Approximate values from a learned model for known or invented materials

ML-DFT-HSE06 gives rhombohedral Zn<sub>2</sub>Fe<sub>3</sub>GaO<sub>8</sub> (space group #166) a predicted energy band gap of 3.0 eV.

ML-DFT-HSE06 predicts that rhombohedral Sr<sub>3</sub>Y<sub>4</sub>O<sub>9</sub> (space group #155) has a predicted energy band gap of 5.0 eV.